Estimates, from a fitted model

For each compound: ML-estimated band gap [eV]; ML-estimated shear modulus [GPa]; ML-estimated bulk modulus [gigapascals]; ML-estimated highest optical phonon frequency [cm⁻¹]
NaMg<sub>0.94</sub>Zn<sub>0.06</sub>P | 2.0 25.9 42.3 340
RbSc(ReO<sub>3</sub>)<sub>2</sub> | 0.9 72 149 760
Sr<sub>2</sub>Mg<sub>0.1</sub>Ni<sub>0.9</sub>TeO<sub>6</sub> | 3.9 52 141 770
Ba<sub>4</sub>NbCoO<sub>8</sub> | 2.0 48.0 96 700
Cu<sub>0.5</sub>GePb<sub>1.75</sub>S<sub>3.92</sub>O<sub>0.08</sub> | 1.6 18.9 38.7 510
Na2Hf0.94Zr0.06H6O6 | 5.7 22.4 37.5 3100
Ag<sub>0.2</sub>Tl<sub>0.8</sub>CuS<sub>2</sub> | 1.0 19.7 58 350
K<sub>2</sub>Al<sub>3</sub>CuSe<sub>6</sub> | 2.6 14.4 29.7 420
Br<sub>5.48</sub>Cs<sub>2</sub>I<sub>0.52</sub>Sn | 2.4 6.1 11.5 210
Tl1.92Li0.08TeS3 | 1.6 10.1 20.3 380
Tl<sub>4</sub>SiTe<sub>3</sub> | 0.64 10.9 24.7 290
PbS<sub>0.8</sub>Se<sub>0.2</sub> | 0.36 28.9 53 87
Ca<sub>0.95</sub>Sr<sub>0.05</sub>Se | 4.0 35.0 52 210
Zn<sub>0.89</sub>Mn<sub>0.11</sub>S | 3.5 30.1 75 340
Mn<sub>0.92</sub>Ge<sub>0.08</sub>Te<sub>2</sub> | 0.72 22.3 34.9 200
ErTeO<sub>4</sub> | 3.8 59 131 790